* Tm3Y5O12 [R-3, #148]: ML-HSE06 E_form -3.76 eV atom⁻¹
* Ba3Tl2In10Ga6S28 [Fddd, #70]: ML-r2SCANh E_form -1.04 eV atom⁻¹
* dithallium sulfide [P31m, #157]: ML-HSE06+D3 E_form -0.34 eV atom⁻¹
* Ra3Er2O5Br2 [I4/mmm, #139]: ML-r2SCAN E_form -3.21 eV atom⁻¹
* rock-salt AmSe: ML-r2SCAN E_form -2.03 eV atom⁻¹
* Ca4Mn2Ni4Se5S5 [P4/nmm, #129]: ML-r2SCAN+rVV10 E_form -1.26 eV atom⁻¹
* NbV3Pd12 [P4/mmm, #123]: ML-r2SCAN E_form -0.31 eV atom⁻¹
* Y2Rh2Ag [P4/mbm]: ML-r2SCAN E_form -0.63 eV atom⁻¹
* TaTiHgRh3W3 [P4/nmm, #129]: ML-r2SCAN E_form -0.30 eV atom⁻¹
* CePuS2Br2 [Pc, #7]: ML-r2SCAN+rVV10 E_form -2.19 eV atom⁻¹
* BaCdAsF [P4/nmm, #129]: ML-HSE06 E_form -2.01 eV atom⁻¹
* Cs2Na2ThSe4 [C2/m, #12]: ML-r2SCAN+rVV10 E_form -1.68 eV atom⁻¹
* Sr5GeP2 [P2_12_12_1, #19]: ML-r2SCAN E_form -1.02 eV atom⁻¹
* B48ZrGe11O96 [C2/m]: ML-r2SCAN E_form -2.40 eV atom⁻¹
* Gd2Ni2O5 [Pm, #6]: ML-r2SCAN+U+rVV10 E_form -2.54 eV atom⁻¹
* YIrSn3 [I4mm, #107]: ML-r2SCAN E_form -0.42 eV atom⁻¹